Estimates for ideal, clean interfaces

[ML-estimated r2SCAN+rVV10] interface between Mg(0001) and Si-terminated Mo₅Si₃(110) (remark: this method has passed no lab check, and failed one on pairs that react): W_sep = 1.75 J/m2
[ML-estimated r2SCAN+rVV10] trigonal SiO₂(101̄0)/cubic Rb₂S(111) interface: W_sep = 1.06 J/m2
[ML-estimated r2SCAN+rVV10] hexagonal NiAs(101̄1)/orthorhombic Ta₃S₂(010) interface: W_sep = 0.93 J/m2
[ML-estimated r2SCAN+rVV10] orthorhombic HfSi₂(021)/cubic SrPd₂(110) interface: W_sep = 3.08 J/m2
[ML-estimated r2SCAN+rVV10] C49 ZrSi₂(001)/body-centered tetragonal In(110) interface: W_sep = 1.46 J/m2
[ML-estimated r2SCAN+rVV10] tetragonal LuPO₄(100)/zircon-type ZrSiO₄(100) interface: W_sep = 2.28 J/m2
[ML-estimated r2SCAN+rVV10] B2 ErMg(111)/hcp Os(101̄1) interface: W_sep = 4.04 J/m2
[ML-estimated r2SCAN+rVV10] fcc Ni(111)/tetragonal GeO₂(100) interface (remark: this method failed a lab check: work of separation): W_sep = 1.11 J/m2
[ML-estimated r2SCAN+rVV10] cubic ZrN(100)/β-NaN₃(112̄0) interface (remark: this method failed a lab check: work of separation): W_sep = 0.93 J/m2
[ML-estimated r2SCAN+rVV10] orthorhombic Nb₂B₃(010)/cubic HfPdSn(100) interface (remark: this method failed a lab check: work of separation): W_sep = 3.1 J/m2
[ML-estimated r2SCAN+rVV10] hexagonal NbN(101̄0)/cubic Xe(110) interface (remark: this method failed a lab check: work of separation): W_sep = 0.23 J/m2
[ML-estimated r2SCAN+rVV10] cubic TiC(100)/δ-Ni₂Si(001) interface: W_sep = 2.93 J/m2
[ML-estimated r2SCAN+rVV10] Immm Ti3B4(001) on I41/amd LuPO4(100) (remark: this method failed a lab check: work of separation): W_sep = 1.22 J/m2
[ML-estimated r2SCAN+rVV10] I4/mmm TiAl3(101) on R-3m Bi(01-12): W_sep = 1.86 J/m2
[ML-estimated r2SCAN+rVV10] fcc Pd(110)/orthorhombic Sb₂Se₃(100) interface (remark: this method failed a lab check: work of separation): W_sep = 2.12 J/m2
[ML-estimated r2SCAN+rVV10] fcc Pd(110)/cubic Mo₃Ge(100) interface: W_sep = 4.79 J/m2
[ML-estimated r2SCAN+rVV10] I4/mcm CoSn2(100) on Pna21 ZnCl2(100) (remark: this method failed a lab check: work of separation): W_sep = 0.52 J/m2
[ML-estimated r2SCAN+rVV10] F-43m TmNiSb(100) on Fm-3m AgCl(100): W_sep = 1.44 J/m2
[ML-estimated r2SCAN+rVV10] rhombohedral LaAlO₃(112̄0)/perovskite CaSnO₃(100) interface: W_sep = 3.74 J/m2
[ML-estimated r2SCAN+rVV10] tetragonal MnAl(001)/cubic TaN(100) interface: W_sep = 3.11 J/m2
[ML-estimated r2SCAN+rVV10] cubic CoSi₂(110)/monoclinic LuNbO₄(010) interface (remark: this method failed a lab check: work of separation): W_sep = 0.67 J/m2
[ML-estimated r2SCAN+rVV10] orthorhombic CrB(111)/hexagonal Co(101̄0) interface: W_sep = 4.35 J/m2
[ML-estimated r2SCAN+rVV10] hexagonal Tc(0001)/tetragonal ZrO₂(101) interface (remark: this method failed a lab check: work of separation): W_sep = 1.88 J/m2
[ML-estimated r2SCAN+rVV10] MoSi2-type TaNi₂(110)/hexagonal BaAg₅(0001) interface: W_sep = 2.57 J/m2